Calculated results with some random noise added

Compound  Symmetry  Case  Theory  Remark  Result
BN  F-43m  Ag migration by the interstitial mechanism, zinc-blende, charge +1  approximate r2SCAN  -  hopping barrier for long-range diffusion (in all three dimensions) 1.69 eV
rock-salt ZrN  -  Re_Zr + V_Zr complex  approximate r2SCAN  The lowest form has the vacancy as far from the guest as the definition allows, so they may repel, and be kept together only by the definition  kinetic barrier to long-range diffusion (in all three dimensions) 3.87 eV
Ga2O3  C2/m  Ar on interstitial sites in the 0 charge state, β-phase  approximate r2SCAN  -  diffusion barrier (along [0 1 0]) 0.48 eV
SiC  -  interstitial N in the 0 charge state, 4H, unpaired electrons: 1  approximate r2SCAN  -  long-range migration barrier (within the (0 0 1) plane) 1.71 eV
LaAlO3  R-3c  interstitial Cl in charge state -1, rhombohedral  approximate r2SCAN  The lowest form's or the saddle's largest moves, in the smaller cell and then in HSE06, add up to over 0.8 Å, so HSE06's value is less sure  migration barrier (in all three dimensions) 1.15 eV
BAs  F-43m  vacancy-mediated sulfur diffusion, zinc-blende, on As's site, paired with a vacancy of As, charge 0  approximate r2SCAN  In r2SCAN the search met a form with two or more host atoms on other elements' sites, 4.0 eV under the path's top; The program warned of excitonic_instability at the lowest form or on the highest hop, so an electronic state may not be the lowest; At the highest saddle the closed shell isn't the lowest electronic state  rate-limiting migration barrier (in all three dimensions) 6.41 eV
InP  -  substitutional N on the P sublattice diffusing with a P vacancy carrying total charge +1, zinc-blende  approximate r2SCAN  -  migration barrier (in all three dimensions) 2.54 eV
YOF  R-3m  S migration by the interstitial mechanism, rhombohedral, charge +2  approximate r2SCAN  In r2SCAN a form with the displaced host atom further from the guest, or the host further rearranged, lies up to 0.6 eV below the lowest compact form; In r2SCAN the search met a form with two or more host atoms on other elements' sites, 2.3 eV under the path's top  energy barrier for diffusion (excluding formation) (within the (0 0 1) plane) 1.53 eV
BeO  P63mc  Pt migration by the interstitial mechanism, wurtzite, charge +2  approximate r2SCAN  -  long-range migration barrier (in all three dimensions) 0.94 eV
ZnS  -  vacancy-mediated Sc_Zn (V_Zn partner) in charge state -1, zinc-blende  approximate HSE06  -  migration barrier (in all three dimensions) 1.84 eV
zinc-blende ZnSe  -  -1 state of the N_Se-V_Se pair  approximate HSE06  -  hopping barrier for long-range diffusion (in all three dimensions) 2.93 eV
Y2O3  -  F on O moving with a neighbouring V_O, q = +1, bixbyite  approximate r2SCAN  -  migration energy (in all three dimensions) 2.28 eV